# A fitted model's guesses for real and hypothetical materials

Q: What does ML-r²SCAN give for In and Sc on each other's sites in Sc2Ni2In (P4/mbm) (charge: 0)?
A: The energy to exchange two nearby atoms is 1.5 eV.